ML estimates for real and hypothetical materials (not first-principles results):

formula & functional & remark & static dielectric constant \\
\hline
a-In$_{0.82}$Zr$_{0.18}$O$_{0.698}$N$_{0.595}$ & ML-DFT (r2SCAN) & a learned potential made the glass & 21.4 \\
a-In$_{47}$Ge$_{26}$As$_{27}$ & ML-DFT (r2SCAN) & a learned potential made the glass & 25.2 \\
amorphous P44Ga21Sb19Al16 oxide & ML-DFT (r2SCAN) & a learned potential made the glass & 7.24 \\
a-Y$_{0.37}$Al$_{0.36}$Si$_{0.27}$O$_{0.055}$N$_{1.053}$ & ML-DFT (r2SCAN) & a learned potential made the glass & 14.8 \\
amorphous B61P24Ca15 oxide & ML-DFT (r2SCAN) & a learned potential made the glass & 5.26 \\
a-(Al$_2$O$_3$)$_{0.52}$(Ta$_2$O$_5$)$_{0.48}$ & ML-DFT (r2SCAN) & a learned potential made the glass & 12.3 \\
a-Si$_{0.59}$Sr$_{0.29}$Ca$_{0.12}$O$_{0.264}$N$_{0.884}$ & ML-DFT (r2SCAN) & a learned potential made the glass & 11.5 \\
a-Ti$_{16}$Se$_{84}$ & ML-DFT (r2SCAN) & a learned potential made the glass & 11.8 \\